Surrogate-model predictions

## beta-SiC, complex of substitutional chlorine on the carbon sublattice and a hydrogen atom at an interstitial site
ML-predicted HSE06 results
complex binding energy for total charge +2: 1.89 eV

## HfO2 (space group Pca21), Al-on-Hf substitution next to Ca occupying one Hf site
ML-predicted HSE06 results
neutral binding energy: 1.23 eV

## sapphire (Al2O3), pair made of a vanadium interstitial and a substitutional Ti impurity at the Al site
ML-estimated HSE results
E_bind for (Ti(Al)-vanadium(i))^+4 formed from Ti(Al)^+1 + vanadium(i)^+3 (positive = bound): -1.24 eV

## wurtzite GaN, F_i defect and the C-on-N substitution side by side
ML-predicted HSE06 results
fixed-charge binding energy for C_N(-1) + F_i(-1) → C_N–F_i(-2): -0.46 eV